CsNpPuO6 (cesium neptunium plutonium oxide) (space group C2/m), interchange of one Cs atom and one Pu atom, charge: 0
functional: ML-r²SCAN
energy to exchange two nearby atoms: 4.11 eV